{"compound": "melt-quenched amorphous Si₀.₉₃Sr₀.₀₇O₀.₉₈₅N₀.₆₃", "method": "an ML model of a learned potential", "density (d) [g/cc]": 2.76}
{"compound": "melt-quenched amorphous Ga₈Ge₈As₂₇Te₅₇ (at.%)", "method": "an ML model of a learned potential", "density (d) [g/cc]": 5.26}
{"compound": "melt-quenched amorphous Si₀.₇₉Ta₀.₁₂Mg₀.₀₉O₁.₂₄₄N₀.₄₈₄", "method": "an ML model of a learned potential", "density (d) [g/cc]": 3.30}
{"compound": "melt-quenched amorphous Ga₁₂Sb₂₃Se₁₄S₅₁ (at.%)", "method": "an ML model of a learned potential", "density (d) [g/cc]": 4.07}
{"compound": "melt-quenched amorphous (Al₂O₃)₀.₃₃₃(SiO₂)₀.₅₈₂(Y₂O₃)₀.₀₈₅", "method": "an ML model of a learned potential", "density (d) [g/cc]": 2.88}
{"compound": "amorphous Ta56Sb33La11 oxide", "method": "an ML model of a learned potential", "density (d) [g/cc]": 5.88}
{"compound": "melt-quenched amorphous (SiO₂)₀.₉₀₃(MgO)₀.₀₇₂(Al₂O₃)₀.₀₂₆", "method": "an ML model of a learned potential", "density (d) [g/cc]": 2.23}
{"compound": "melt-quenched amorphous (Al₂O₃)₀.₄₃₉(SiO₂)₀.₄₁₇(MgO)₀.₁₄₄", "method": "an ML model of a learned potential", "density (d) [g/cc]": 2.69}
{"compound": "amorphous As7Si7Se67Te19", "method": "an ML model of a learned potential", "density (d) [g/cc]": 4.31}
{"compound": "melt-quenched amorphous (SiO₂)₀.₇₁₈(Ta₂O₅)₀.₁₅₄(Al₂O₃)₀.₁₂₈", "method": "an ML model of a learned potential", "density (d) [g/cc]": 3.44}
{"compound": "melt-quenched amorphous Si₂₃Sb₁₃Se₄₅S₁₉ (at.%)", "method": "an ML model of a learned potential", "density (d) [g/cc]": 3.32}
{"compound": "melt-quenched amorphous (SiO₂)₀.₄₈₁(TiO₂)₀.₄₄₉(Ta₂O₅)₀.₀₇", "method": "an ML model of a learned potential", "density (d) [g/cc]": 3.52}
{"compound": "melt-quenched amorphous As₇Sb₂₆Se₆₇ (at.%)", "method": "an ML model of a learned potential", "density (d) [g/cc]": 4.98}
{"compound": "a-Sc₀.₆₂Si₀.₃₅Sr₀.₀₃O₁.₅₁N₀.₁", "method": "an ML model of a learned potential", "density (d) [g/cc]": 3.37}
{"compound": "melt-quenched amorphous (TiO₂)₀.₅₂(SiO₂)₀.₄₈", "method": "an ML model of a learned potential", "density (d) [g/cc]": 3.00}
{"compound": "amorphous Si38Y38La24 oxynitride with 19% N", "method": "an ML model of a learned potential", "density (d) [g/cc]": 4.72}
{"compound": "melt-quenched amorphous Ti₀.₅₁Si₀.₄₉O₁.₁₅N₀.₅₆₇", "method": "an ML model of a learned potential", "density (d) [g/cc]": 3.43}
{"compound": "melt-quenched amorphous Si₁₆As₁₇Sb₃₀Te₄S₃₃ (at.%)", "method": "an ML model of a learned potential", "density (d) [g/cc]": 3.87}
{"compound": "melt-quenched amorphous (SiO₂)₀.₇₈(Y₂O₃)₀.₁₂₂(Ta₂O₅)₀.₀₉₈", "method": "an ML model of a learned potential", "density (d) [g/cc]": 3.64}
{"compound": "melt-quenched amorphous (SiO₂)₀.₆₃₉(Ta₂O₅)₀.₂₃₁(Sc₂O₃)₀.₁₂₉", "method": "an ML model of a learned potential", "density (d) [g/cc]": 4.26}
{"compound": "melt-quenched amorphous Ge₅As₅₈Te₃₇ (at.%)", "method": "an ML model of a learned potential", "density (d) [g/cc]": 5.12}
{"compound": "amorphous Se78Mg22 oxynitride with 18% N", "method": "an ML model of a learned potential", "density (d) [g/cc]": 3.71}
{"compound": "melt-quenched amorphous (SiO₂)₀.₆₇₅(Al₂O₃)₀.₂₁₉(Ta₂O₅)₀.₁₀₆", "method": "an ML model of a learned potential", "density (d) [g/cc]": 3.19}
{"compound": "melt-quenched amorphous (SiO₂)₀.₅₉₂(Al₂O₃)₀.₂₁₁(Y₂O₃)₀.₁₉₇", "method": "an ML model of a learned potential", "density (d) [g/cc]": 3.30}